Compound	Space group	System	Functional	Remark	Result
SiO2-MgO-La2O3-K2O glass (molar ratio 80.2:12.8:4.8:2.1)	-	-	ML-r²SCAN	a learned potential made the glass	static dielectric constant 6.18
platinum	-	single gold impurity atom	ML-r²SCAN	-	enthalpy of dissolution of the solute from its elemental form 0.22 eV
SnO2-Ga2O3-WO3 glass (molar ratio 82.8:14.9:2.3)	-	-	ML-r2SCAN with HSE06's shift	a learned potential made the glass; this method failed a lab check	predicted optical gap E_opt from Tauc extrapolation 2.48 eV
orthorhombic Ag2Ga8La15Rh9	Pmmn, no. 59	-	ML-r²SCAN	-	incompressibility 68 GPa
tetragonal O11P2W2	P4_2/m, no. 84	migration of the oxygen vacancy, ion charge: 2, path: the easiest	ML-HSE06 on a learned potential's paths	-	migration energy ΔE_m 0.93 eV
cubic magnesium gallium oxide	Fd-3m, no. 227	native magnesium interstitial	ML-r2SCAN with HSE06 band edges	further charges may be stable	(+/0) level relative to the valence band maximum 5.10 eV
orthorhombic ordered Ba0.25Sr0.75O	Cmmm, no. 65	migration of the oxygen vacancy, ion charge: -2, path: the easiest	ML-r2SCAN on a learned potential's paths	-	migration energy ΔE_m 1.13 eV
trigonal CN4Ti2	P-3m1, no. 164	-	ML-r²SCAN	-	isotope-pure κ_ph at T = 300 K, averaged over directions (BTE, r2SCAN) 4.4 W/m·K